Estimates, from a fitted model

For each compound: ML-estimated static dielectric constant ε_s; ML-estimated enthalpy of formation [eV per atom]; ML-estimated band gap [eV]; ML-estimated Debye temperature [K]
Sn0.7Si1.3N2O 7.7 -1.36 3.91 560
manganese tin titanium oxide (MnSn0.6Ti0.4O3) 24.5 -2.32 2.33 503
lithium terbium praseodymium oxide (Li3TbPr2O6) 20.4 -3.13 4.97 417
Na2SrTe2O8 11.3 -1.85 3.54 406
TaHO3 48.2 -2.47 4.10 491
Ca4DyBi3O10 20.1 -2.50 3.36 313
Ge3N0.12Cl1.88O2 11.8 -1.16 3.02 218
orthorhombic CsAsO3 (Amm2, no. 38) 6.9 -1.78 4.97 200
samarium scandium sulfide (SmScS3) 21.4 -2.29 1.98 325
AlH6Cl0.1Br0.9O4 5.1 -1.51 6.24 355
cesium europium niobium oxide (CsEuNb2O7) 36.1 -3.03 3.10 339
neodymium aluminum sulfide (NdAlS3) 19.1 -1.88 2.70 355
potassium lanthanum niobium oxide (KLaNb2O7) 58 -3.10 3.46 399
lithium niobium copper oxide (LiNb3Cu2O10) 24.0 -2.34 2.24 466
scandium iron tantalum oxide (ScFe2TaO6) 21.2 -2.66 1.96 467
neodymium samarium indium oxide (Nd2Sm2In2O9) 17.3 -3.14 4.04 399
PbMg0.39Nb0.61O3 116 -2.27 3.39 342
BCuH4BrO4 5.4 -1.31 3.15 348
EuTiSbO6 22.4 -2.82 3.28 465
Al5BrCeO11 10.5 -3.08 3.27 571
Eu2La2Cu2Co2O11 24.0 -2.46 1.13 395
rubidium technetium chloride (Rb2TcCl6) 6.7 -1.63 2.22 168
KSiNO 7.9 -1.96 5.53 540
yttrium titanium niobium oxide (YTiNbO6) 25.2 -3.37 3.62 522
Si0.1Ge0.9Te2 16.3 -0.11 0.44 161
Ba2Ho0.9Tm0.1SbCe0.018O6.036 19.7 -3.06 4.25 453
LaNbZn4O8 (Cmmm) 20.6 -2.45 3.38 409
BaSnGe3Se9 12.0 -0.66 1.93 183
Sr3CeNb3Si3O18 26.1 -3.24 3.56 470
Nd2Si0.65Ti0.35O5 17.3 -3.61 3.98 430
Zn4AsN2Cl5 7.8 -0.91 3.56 247
Yb4SrTi4SiO17 38.9 -3.53 3.57 521